Crystal  Symmetry  System  Functional  Remark  (1+/0) defect level above the top of the valence band [eV]
PtS2  P-3m1  Cl on S's site  ML-DFT-HSE06  further charges may be stable  0.78